# Neural-network predictions

Task: estimate the ML-r2SCAN+rVV10 shifted to the HSE06 gap result for C15H15Ta [P63/m].
Answer: estimated absorption onset relative to the band gap 0.052 eV

Q: What does ML-r2SCAN+rVV10 shifted to the HSE06 gap give for CsCdAs [P4/nmm]?
A: The estimated absorption onset relative to the band gap is 0.412 eV.